Estimates for ideal, clean interfaces

* Pm-3m CoAl(111) on Pnma Cr3C(001): ML-predicted r2SCAN+rVV10 work of separation 5.4 J/m²